Estimates, from a fitted model

For each compound: ML-estimated room-temperature thermal conductivity [W/(m K)]; ML-estimated average atomic volume [Å³ per atom]; ML-estimated modulus of compression [GPa]; ML-estimated Debye temperature [kelvin]
ErLaO<sub>5</sub>Si 2.6 13.6 124 418
GeIn4Se7 0.9 27 32.6 186
Sb<sub>10</sub>Co<sub>3</sub> 9 24 93 302
ZnSBr<sub>6</sub> 0.9 32 11.3 133
ScCd<sub>2</sub>MoS<sub>6</sub> 1.3 21 56 263
Rb<sub>4</sub>SnCl<sub>6</sub> 0.46 33 13.6 150
Ag0.9K0.1InTe2 0.65 31 31.5 154
TbTaS4 1.6 21 74 263
Ba5Ru2Br2O9 2.0 19.8 57 242
SrRb2MnF8 1.1 16.1 37.7 264
Hg<sub>0.8</sub>Be<sub>0.2</sub>Se 0.79 26 57 168
Zr<sub>3</sub>Sn<sub>3</sub>P<sub>4</sub> 16 20 95 331
InSbSe<sub>3</sub> 0.69 26 33.5 175
RbBe<sub>4</sub>Ga<sub>5</sub>Se<sub>12</sub> 1.9 23 39.3 247
RbAgSe 0.9 28 28.1 176
Gd2.9Pb0.1Fe5O12 4.1 12.1 156 487
Pd3GeSi7 15 16.3 127 363
KIn<sub>0.49</sub>Lu<sub>0.51</sub>F<sub>4</sub> (I4<sub>1</sub>/a) 1.8 15.4 45.5 273
I<sub>2</sub>Ir 3.4 30 25.2 125
Sr<sub>3</sub>Sc<sub>2</sub>F<sub>12</sub> 2.7 13.4 69 395
K<sub>2</sub>Mn<sub>2</sub>InBi<sub>3</sub> 3.0 31 26.1 139
AgBSe<sub>2</sub> 1.0 19.1 69 213
AgHBr<sub>2</sub> 0.51 23 19.3 122
Mn3Cd3Si3As8 2.5 22 65 250